Machine-learning estimates, not calculations

Q: What does estimated HSE06 give for a carbon–aluminum defect pair (C_{Zr}–Al_{Zr}) in monoclinic ZrO2 [P21/c] (remark: shallow levels aren't counted)?
A: The transition level above valence band (-1/-3) is 4.35 eV.

Q: What does surrogate HSE06 give for a palladium–gold defect pair (Pd_{Si}–Au_{Si}) in Si (remark: shallow levels aren't counted)?
A: The transition level above valence band (0/-1) is 0.6 eV.

Task: estimate the surrogate HSE06 result for an iron–arsenic defect pair (Fe_{i}–As_{O}) in ferroelectric orthorhombic HfO2 (remark: shallow levels aren't counted).
Answer: transition level above valence band (-1/-3) 5.51 eV

Task: estimate the estimated HSE06 result for a titanium–molybdenum defect pair (Ti_{Zn}–Mo_{Zn}) in ZnO (remark: shallow levels aren't counted).
Answer: transition level above valence band (+3/+2) 1.67 eV

Task: estimate the estimated HSE06 result for a vacancy–zirconium defect pair (V_{As}–Zr_{Ga}) in CuAu-I ordered InGaAs2 [P-4m2] (alloy in an ordered configuration) (remark: shallow levels aren't counted).
Answer: transition level above valence band (+1/0) 0.44 eV

Q: What does ML-predicted HSE06 give for an oxygen–calcium defect pair (O_{i}–Ca_{Al}) in alpha-Al2O3 [R-3c] (remark: shallow levels aren't counted)?
A: The transition level above valence band (+2/+1) is 0.36 eV.

Task: estimate the ML-predicted HSE06 result for a niobium–nitrogen defect pair (Nb_{Si}–N_{O}) in α-quartz SiO2 (remark: shallow levels aren't counted).
Answer: transition level above valence band (+2/+1) 0.05 eV

Task: estimate the ML-estimated HSE06 result for Be on C's site next to Se on C's site in C [Fd-3m] (remark: shallow levels aren't counted).
Answer: transition level above valence band (+1/0) 0.86 eV

Q: What does ML-estimated HSE06 give for Hf on Sc's site next to W on Sc's site in cubic Sc2O3 [Ia-3] (remark: shallow levels aren't counted)?
A: The transition level above valence band (+3/+2) is 2.8 eV.

Task: estimate the surrogate HSE06 result for As on Hf's site next to Se on O's site in HfZrO4 [Pc] (an ordered alloy) (remark: shallow levels aren't counted).
Answer: transition level above valence band (+7/+5) 0.48 eV

Q: What does surrogate HSE06 give for N on O's site next to Zr on Be's site in wurtzite BeO [P63mc] (remark: shallow levels aren't counted)?
A: The transition level above valence band (+1/0) is 7.12 eV.

Task: estimate the ML-HSE06 result for a silicon–silver defect pair (Si_{C}–Ag_{Si}) in 4H-SiC (remark: shallow levels aren't counted).
Answer: transition level above valence band (+1/0) 1.09 eV

Task: estimate the ML-predicted HSE06 result for a fluorine–gallium defect pair (F_{i}–Ga_{N}) in orthorhombic Si2N2O [Cmc21] (remark: shallow levels aren't counted).
Answer: transition level above valence band (+2/+1) 0.88 eV

Task: estimate the estimated HSE06 result for a gallium–fluorine defect pair (Ga_{i}–F_{O}) in monoclinic Ga2O3 (remark: shallow levels aren't counted).
Answer: transition level above valence band (+4/+2) 3.04 eV

Q: What does surrogate HSE06 give for an iron–gallium defect pair (Fe_{i}–Ga_{In}) in c-In2O3 (remark: shallow levels aren't counted)?
A: The transition level above valence band (+3/+2) is 0.91 eV.

Q: What does surrogate HSE06 give for Si on W's site next to Sn on W's site in 2H-WS2 [P63/mmc] (remark: shallow levels aren't counted)?
A: The transition level above valence band (-2/-3) is 1.31 eV.

Q: What does ML-HSE06 give for an iron–germanium defect pair (Fe_{i}–Ge_{Si}) in beta-Si3N4 [P63/m] (remark: shallow levels aren't counted)?
A: The transition level above valence band (0/-1) is 4.27 eV.

Task: estimate the ML-HSE06 result for Ga on Mo's site next to Ga on Mo's site in 2H-MoS2 [P63/mmc] (remark: shallow levels aren't counted).
Answer: transition level above valence band (-1/-2) 0.49 eV

Task: estimate the ML-HSE06 result for an yttrium–sodium defect pair (Y_{Sn}–Na_{Sn}) in cassiterite (SnO2) (remark: shallow levels aren't counted).
Answer: transition level above valence band (0/-1) 1.1 eV

Task: estimate the ML-estimated HSE06 result for a lutetium–cadmium defect pair (Lu_{Al}–Cd_{Al}) in AlN (remark: shallow levels aren't counted).
Answer: transition level above valence band (0/-1) 0.99 eV

Q: What does ML-predicted HSE06 give for a vacancy–zinc defect pair (V_{O}–Zn_{Y}) in cubic Y2O3 [Ia-3] (remark: shallow levels aren't counted)?
A: The transition level above valence band (-2/-3) is 5.41 eV.

Q: What does ML-HSE06 give for a niobium–gallium defect pair (Nb_{Ce}–Ga_{O}) in ceria (CeO2) [Fm-3m] (remark: shallow levels aren't counted)?
A: The transition level above valence band (+1/0) is 2.35 eV.

Task: estimate the ML-estimated HSE06 result for a hydrogen–nitrogen defect pair (H_{i}–N_{Ga}) in GaN (remark: shallow levels aren't counted).
Answer: transition level above valence band (0/-1) 3.02 eV

Q: What does ML-estimated HSE06 give for an iron–copper defect pair (Fe_{i}–Cu_{Ga}) in GaAs (remark: shallow levels aren't counted)?
A: The transition level above valence band (0/-1) is 0.36 eV.

Q: What does surrogate HSE06 give for Be on Si's site next to Be on Si's site in zinc-blende SiGe [F-43m] (an ordered alloy) (remark: shallow levels aren't counted)?
A: The transition level above valence band (-2/-3) is 0.32 eV.

Q: What does ML-predicted HSE06 give for an iron–hafnium defect pair (Fe_{i}–Hf_{Ti}) in anatase TiO2 (remark: shallow levels aren't counted)?
A: The transition level above valence band (+3/+2) is 1.61 eV.

Task: estimate the estimated HSE06 result for a sulfur–beryllium defect pair (S_{Se}–Be_{W}) in 2H-WSe2 (remark: shallow levels aren't counted).
Answer: transition level above valence band (0/-1) 0.4 eV

Q: What does ML-HSE06 give for a chromium–silicon defect pair (Cr_{i}–Si_{B}) in c-BN (remark: shallow levels aren't counted)?
A: The transition level above valence band (+1/0) is 4.2 eV.

Task: estimate the ML-estimated HSE06 result for a manganese–vacancy defect pair (Mn_{i}–V_{O}) in A-type La2O3 (remark: shallow levels aren't counted).
Answer: transition level above valence band (+2/+1) 3.67 eV

Q: What does estimated HSE06 give for a vanadium interstitial complexed with calcium replacing aluminum in AlAs (remark: shallow levels aren't counted)?
A: The transition level above valence band (+1/0) is 1.08 eV.